crystal & symmetry & functional & shear modulus [GPa] \\
\hline
ordered K0.5Na0.5LiGeMoN4 & P2_1/m, No. 11 & ML-r2SCAN meta-GGA & 40.3 \\
Sb6UO12 & C2/m & ML-r2SCAN meta-GGA & 17.4 \\
Ge4As2Te7 & P4/mbm, No. 127 & ML-r2SCAN+rVV10 & 24.8 \\
Hf2Zr2Co4Si3Sb4Ru & I-4 & ML-r2SCAN meta-GGA & 84 \\
LaPt4 & I4/m, No. 87 & ML-r2SCAN meta-GGA & 42.6 \\
Ti2PS2 & R-3m, No. 166 & ML-r2SCAN+rVV10 & 35.2 \\
V5Mo6Mn & Immm & ML-r2SCAN meta-GGA & 84 \\
Sr3CdB8S16 & Pc, No. 7 & ML-r2SCAN+rVV10 & 27.7 \\